Estimated by a model fitted to DFT

According to surrogate r2SCAN+rVV10, HoTe(100) [Fm$\bar{3}$m] on a HfO$_{2}$(110) [Pca2$_{1}$] substrate (remark: this method failed a lab check: work of separation) has a work of separation of 1.28 J/m².

At the surrogate r2SCAN+rVV10 level, IrGe(011) [Pnma] on a CaCN$_{2}$(01$\bar{1}$2) [R$\bar{3}$m] substrate (remark: this method failed a lab check: work of separation) shows a work of separation of 1.05 J/m².

According to surrogate r2SCAN+rVV10, Ti$_{2}$GaN(10$\bar{1}$0) [P6$_{3}$/mmc] on a Pt$_{2}$Si(112) [I4/mmm] substrate has a work of separation of 2.11 J/m².

At the surrogate r2SCAN+rVV10 level, Pm-3m Cu3Au(111) on P63mc BeO(10-10) (remark: this method failed a lab check: work of separation) shows a work of separation of 1.12 J/m².

According to surrogate r2SCAN+rVV10, P-3m1 AgScSe2(10-10) on Pnma SrSnO3(010) has a work of separation of 1.35 J/m².

At the surrogate r2SCAN+rVV10 level, TiTe$_{2}$(0001) [P$\bar{3}$m1] on a ZnSe$_{2}$(100) [Pa$\bar{3}$] substrate (remark: this method failed a lab check: work of separation) shows a work of separation of 0.28 J/m².

According to surrogate r2SCAN+rVV10, NdTe(100) [Fm$\bar{3}$m] on a BaMoO$_{4}$(001) [I4$_{1}$/a] substrate (remark: this method failed a lab check: work of separation) has a work of separation of 0.66 J/m².

At the surrogate r2SCAN+rVV10 level, PrH$_{2}$(110) [Fm$\bar{3}$m] on a BiAlO$_{3}$(11$\bar{2}$0) [R3c] substrate (remark: this method failed a lab check: work of separation) shows a work of separation of 2.7 J/m².

At the surrogate r2SCAN+rVV10 level, CrB(111) [Cmcm] on a LaNbO$_{4}$(110) [C2/c] substrate (remark: this method failed a lab check: work of separation) shows a work of separation of 0.87 J/m².

According to surrogate r2SCAN+rVV10, TbHg(111) [Pm$\bar{3}$m] on an InSe(0001) [P6$_{3}$/mmc] substrate (remark: this method failed a lab check: work of separation) has a work of separation of 1.92 J/m².

At the surrogate r2SCAN+rVV10 level, a Zn(0001) coating on C(111) (diamond structure) (remark: this method failed its lab check) shows a work of separation of 0.67 J/m².

According to surrogate r2SCAN+rVV10, P63/mmc Be(0001) on I4/mcm V5Si3(110) has a work of separation of 3.71 J/m².